About these data: all values are estimated by a machine-learned model of the named method and are neither calculated nor measured. Some random noise has been added.

Method: ML-estimated HSE06; property: defect binding energy (pair and separate parts all uncharged, positive means bound); structure: a complex of Nb at an interstitial site and vanadium at an interstitial site at nearest-neighbour separation in silicon; value: 0.8 eV.
The table lists the ML-estimated HSE06 defect-defect binding energy for the Pt_Ge substitutional defect adjacent to the Sb-on-Si substitution in SiGe, ordered as zinc blende (the real alloy is random) (remark: all defects neutral) as 1.6 eV.
The table lists the ML-estimated HSE06 neutral complex binding energy for the nearest-neighbour pair of one Cl atom in an interstitial position and one B atom in an interstitial position in C as 5.93 eV.
The ML-estimated HSE06 data give the binding energy (energy released when two neutral defects form a neutral pair) for As occupying one Si site next to Cu on the Si sublattice in Si (Fd-3m) as 1.51 eV.
According to ML-estimated r2SCAN+rVV10, the relaxed work of separation for a layer of Sn(100) on a substrate of rhombohedral MoB2-type MoB2(10-14) with 8.6 B atoms per square nanometre sandwiched between them (remark: this method has passed no lab check, and failed one on pairs that react) equals 2.0 J/m2.
The short answer is that the ML-estimated r2SCAN interfacial work of separation (both surfaces relaxed, impurity retained by the one that binds it more strongly) for an interface holding a sheet density of 7.2e14 N atoms per cm² between Cr(110) and B-ended ScB2(11-21) (aluminium diboride structure) (remark: not checked against measurements) is 4.2 J/m2.
Entry for the CuZn(110)-on-GaN(10-10) (wurtzite structure) interface carrying 3.0e14 Ti atoms per square centimetre (remark: this method failed its lab check): ML-estimated r2SCAN+rVV10 work of adhesion (energy per area to part the interface into relaxed surfaces, leaving the impurity where the energy is lower) = 2.3 J/m2.
The ML-estimated HSE06 data give the complex binding energy (sum of the two neutral formation energies minus that of the neutral pair) for a single O vacancy in the first coordination shell of a single Br atom replacing O in In2O3 as 0.38 eV.
For the Mg_Si substitutional defect placed at the amorphous HfO2-on-Si(001) interface (remark: an idealized interface; a learned potential made the glass), the ML-estimated r2SCAN bulk-to-interface segregation energy is -1.29 eV.
Using ML-estimated HSE06, we find that the neutral complex binding energy for substitutional Be on the Ge site and a substitutional Li atom on neighbouring sites in Ge (Fd-3m) is about 0.94 eV.
Going by ML-estimated r2SCAN, the work of separation (relaxed, with the impurity staying on whichever surface gives the lower energy) for Ti2N(101) (anti-rutile structure) coated with Ag(111), with C at 7.9 atoms per nm² at the boundary (remark: not checked against measurements) should be 1.6 J/m2.
The ML-estimated r2SCAN bulk-to-interface segregation energy for S substituting for Ge at the interface between Cr and Ge(001) (remark: an idealized interface) is -2.75 eV.
[ML-estimated HSE06] The defect-pair binding energy for a complex of a single P atom replacing O and Mg substituting for Si at nearest-neighbour separation in α-quartz SiO2 (remark: all defects neutral) is about 5.3 eV.
The relaxed interfacial work of separation for Cu(001) deposited over 5.6e14 H atoms per square centimetre on corundum-type Al2O3(11-20) (remark: not checked against measurements), according to ML-estimated r2SCAN, is 0.9 J/m².
For a single Au interstitial and a vacancy left by a missing As atom side by side in zinc-blende BAs, the ML-estimated HSE06 pair binding energy (neutral charge states, negative if unbound) is 6.0 eV.
For Al(001) in contact with rock salt-type LiF(001) across an interface containing C at an areal density of 7.0 nm^-2 (remark: this method failed a lab check: a work of adhesion's change between two substrates), the separation energy per unit area (after relaxation, impurity kept on the side that minimizes the energy) expected from ML-estimated r2SCAN+rVV10 is 0.3 J/m².
